Estimates for ideal, clean interfaces

With estimated r2SCAN+rVV10, we obtain for Pt(111) on TiO2(101) (rutile structure) (remark: this method failed a lab check: a work of adhesion's change between two substrates) an interfacial cleavage energy of 1.09 J/m2.
Calculations on a tetragonal ScPO4(110)/grossite CaAl4O7(110) junction with estimated r2SCAN+rVV10 yield a work of separation (WoS) of 1.88 J/m2.
With estimated r2SCAN+rVV10, we obtain for a cementite-type Cr3C(001)/hexagonal Hf(10-10) junction a work of separation (WoS) of 5.81 J/m2.
Calculations on a perovskite LaRhO3(100)/trigonal Si3N4(10-10) junction with estimated r2SCAN+rVV10 yield a work of separation (WoS) of 3.5 J/m2.
Calculations on a rhombohedral Zr3O(0001)/trigonal Ta2C(0001) junction with estimated r2SCAN+rVV10 yield a work of separation (WoS) of 5.13 J/m2.
With estimated r2SCAN+rVV10, we obtain for a cubic Ba3SnO(100)/tetragonal CuGaS2(110) junction (remark: this method failed a lab check: work of separation) a work of separation (WoS) of 1.56 J/m2.
With estimated r2SCAN+rVV10, we obtain for Fd-3m MgCu2(111) on Pm-3m TiRu(111) a work of separation (WoS) of 3.41 J/m2.
With estimated r2SCAN+rVV10, we obtain for a tetragonal Pd4S(100)/rhombohedral CuRhO2(10-14) junction (remark: this method failed a lab check: work of separation) a work of separation (WoS) of 2.07 J/m2.
Calculations on Pd(001) on top of Ni2Si(210) (Co2Si structure) with estimated r2SCAN+rVV10 (remark: this method has passed no lab check, and failed one on pairs that react) yield an interfacial cleavage energy of 4.15 J/m2.
With estimated r2SCAN+rVV10, we obtain for a monoclinic MgV2O6(001)/cubic Si(111) junction a work of separation (WoS) of 1.09 J/m2.
Calculations on Cmcm TiSi2(001) on R-3m CdCl2(0001) with estimated r2SCAN+rVV10 (remark: this method failed a lab check: work of separation) yield a work of separation (WoS) of 0.28 J/m2.
With estimated r2SCAN+rVV10, we obtain for a L21 Co2MnSn(111)/α-Al(111) junction a work of separation (WoS) of 3.95 J/m2.
Calculations on an α-W(100)/tetragonal Zr5Te4(110) junction with estimated r2SCAN+rVV10 yield a work of separation (WoS) of 2.64 J/m2.
With estimated r2SCAN+rVV10, we obtain for a monoclinic Ta2Te3(20-1)/tetragonal Na2HgO2(001) junction (remark: this method failed a lab check: work of separation) a work of separation (WoS) of 0.26 J/m2.
With estimated r2SCAN+rVV10, we obtain for Ni(111) on B-ended MgB2(10−14) (aluminium diboride structure) (remark: this method has passed no lab check, and failed one on pairs that react) an interfacial cleavage energy of 3.18 J/m2.
With estimated r2SCAN+rVV10, we obtain for a cubic V3Ge(110)/L21 Co2MnGe(110) junction a work of separation (WoS) of 5.05 J/m2.
Calculations on a trigonal CdAs2O6(10-12)/orthorhombic InBr(110) junction with estimated r2SCAN+rVV10 yield a work of separation (WoS) of 0.68 J/m2.
With estimated r2SCAN+rVV10, we obtain for P4/nmm ZrS(001) on P-42m AgIn5Se8(001) (remark: this method failed a lab check: work of separation) a work of separation (WoS) of 0.44 J/m2.
Calculations on a NaTl-type LiGa(111)/cubic YPt3(111) junction with estimated r2SCAN+rVV10 yield a work of separation (WoS) of 2.05 J/m2.
Calculations on a hexagonal La10Si8O3(10-10)/trirutile ZnSb2O6(101) junction with estimated r2SCAN+rVV10 (remark: this method failed a lab check: work of separation) yield a work of separation (WoS) of 3.26 J/m2.
With estimated r2SCAN+rVV10, we obtain for R-3 ZnSnF6(01-12) on Pnma Ca2SiO4(010) a work of separation (WoS) of 1.31 J/m2.
With estimated r2SCAN+rVV10, we obtain for a B2 TbMg(110)/tetragonal Ti3Ge(101) junction a work of separation (WoS) of 2.26 J/m2.
Calculations on P4132 Ta3Al2C(110) on Pm-3m LaPb3(110) with estimated r2SCAN+rVV10 yield a work of separation (WoS) of 2.3 J/m2.
With estimated r2SCAN+rVV10, we obtain for a cubic VH2(111)/tetragonal Nb5Si3(110) junction a work of separation (WoS) of 3.24 J/m2.